Estimates for ideal, clean interfaces

formula & theory & remark & work of separation per unit area [J m-2] \\
\hline
cubic MgAu (110) deposited on cubic HfRu (100) & ML-r²SCAN+rVV10 & - & 3.03 \\
cubic SrHg (110) deposited on orthorhombic yttrium fluoride (010) & ML-r²SCAN+rVV10 & this method failed a lab check: work of separation & 0.51 \\